Machine-learning estimates, not calculations

We ran ML-predicted r²SCAN+rVV10 on P-3m1 Ta2C(0001) on P-3m1 Pr2O2S(0001) (remark: this method failed a lab check: work of separation) and found that its interfacial work of separation is 2.05 J/m². We ran ML-predicted r²SCAN+rVV10 on NbAu₂(10-11) [P6/mmm]/Co₂Si(101) [Pnma] and found that its interfacial work of separation is 3.74 J/m². When Co(0001) [P6₃/mmc]/GaSb(111)A [F-43m] is calculated with ML-predicted r²SCAN+rVV10 (remark: this method failed a lab check: work of separation), the interfacial work of separation is 2.18 J/m². We ran ML-predicted r²SCAN+rVV10 on Ag(110) [Fm-3m]/Lu₂Sn₂O₇(110) [Fd-3m] (remark: this method failed a lab check: work of separation) and found that its interfacial work of separation is 0.91 J/m².